amorphous silicon-antimony-sulfur (11 at.% Si, 10 at.% Sb and 79 at.% S) | ML-HSE (remark: a learned potential made the glass) | predicted gap without tail states: 2.70 eV
BaZnO2 (space group Pmc21), interstitial Ba, in the growth that favours it most | ML-r2SCAN with HSE06 band edges (remark: further charges may be stable) | formation energy with Fermi level in mid gap: 3.22 eV
intermetallic La8Y2In (space group C2/m, no. 12) | ML-r²SCAN | formation energy: -0.10 eV/atom
C2H10Ga2Pt4N2O12 (space group P-1, no. 2) | ML-r2SCAN+rVV10 | hole mass: 4.6 m_e
a-Si20.9B7.7Ca4La4O63.4 | ML-r2SCAN+rVV10 (remark: a learned potential made the glass) | formation energy: -3.03 eV/atom
indium barium fluoride InBaF3 (space group Cmcm, no. 63) | ML-r2SCAN+rVV10 | bulk modulus: 35.9 GPa
monolayer SnS2 on Co(10-10) | ML-r2SCAN+rVV10 | unrelaxed work of separation: 5.77 J/m²
SrZrGeO5 (space group C2/c), (31-1) surface, from the bulk band edges | ML-r2SCAN+rVV10 | ionization energy: 7.33 eV
Rh2P/diamond(111) interface | ML-r2SCAN with HSE06 band edges (remark: this method failed a lab check) | electron barrier: 4.31 eV
Zn3Te2S (space group P21), S migration by the interstitial mechanism, path: the easiest | ML-HSE06 on a learned potential's paths | migration barrier: 0.59 eV
HfGe2O6 (space group C2/c, no. 15), neutral oxygen-site vacancy, oxygen chemical potential at its upper limit | ML-r²SCAN | formation energy: 3.38 eV
intermetallic AuMg2Al3 (space group Cmc21, no. 36) | ML-r²SCAN | predicted band gap: 0.00 eV